Rough figures, taken from calculations and perturbed at random

monoclinic hafnium(IV) oxide, W_{Hf}-Si_{Hf} associate by approximate DFT-HSE06 => trap depth E_c − E_t (0/−1) 0.63 eV